Estimates, from a fitted model

For each compound: ML-estimated bandgap [electron volts]; ML-estimated enthalpy of formation ΔH_f [eV/atom]
NaTi1.9Zr0.1BiO6 (R3c): 3.4 -2.6
Cs₃Ta₂SbSe₁₁: 1.5 -0.8
Ga₁.₀₁Cu₀.₄₃Se₂.₅₇: 1.5 -0.53
RbSiAsS₅: 2.6 -0.76
Ta6PSb3O25: 4.0 -2.6
In₂SnS₃: 1.2 -0.62
La₁.₉Bi₀.₁SO₂: 3.8 -3.5
RbZn2AlF2S3: 4.4 -1.9
Mg₁.₀₇Ga₁.₈₂₃₆Rh₀.₁₁₆₄O₄: 4.0 -2.5
Si₀.₉₅Zr₀.₀₅O₂: 7.4 -3.2
Cu₀.₇₈In₀.₅Sb₀.₅Se₂: 1.2 -0.39
ErBiW₁.₈S₀.₂O₉: 3.3 -2.4
Bi₂Te₂.₉₂Se₀.₀₈: 0.19 -0.16
CuMn₃P₄O₁₄: 2.7 -2.3
W₀.₉Nb₀.₁O₃: 2.8 -2.2
Sr₄WN₄Cl₂: 2.9 -1.6